# Approximate values from a learned model for materials that may not exist

According to ML-r2SCAN meta-GGA, a single tantalum impurity atom in Ga (P63/mmc) has a heat of solution from its element of 0.37 eV.